Crystal  Symmetry  Method  Result
monoclinic CaFe4O7  C2/c, no. 15  ML-HSE  normal-incidence reflectance below the band gap 0.108
tetragonal GaGeWO6  P42nm, no. 102  ML-r2SCAN+U and HSE06  effective d33 along the optimum direction 0.9 pC/N
rhombohedral Ba2YTmNi2  R3m, no. 160  ML-r²SCAN  maximum plasma frequency 2.67 eV
hexagonal TiPtIr2B2  P-62m, no. 189  ML-r²SCAN  mean sound speed 3.01 km s⁻¹